Approximate values from a learned model for possibly hypothetical materials (not simulated directly)

Within ML-r2SCAN, the (12-32) surface of CuTa4BOS7 (R3m) is found to have a work function of 5.10 eV.
Within ML-r2SCAN+rVV10, BaPdO3 (C2/m) is found to have a bulk modulus of 92 GPa.
Within ML-r2SCAN, a tetragonal Ag2Sc3Zr(102) slab (P4/mmm) is found to have a surface energy of 1.37 J/m2.
Within an ML model of the study of a defect (r2SCAN, against HSE06's band edges), a H interstitial in monoclinic Li3Mg2O6Sb (C2/m) (remark: further charges may be stable) is found to have a defect's formation energy in mid-gap, under the growth that favours it of 0.91 eV.